Surrogate-model predictions

compound  symmetry  system  functional  migration barrier [eV]
SiC  #216  Co(i) diffusion, 3C, 2+ charge state  ML-predicted r2SCAN  2.52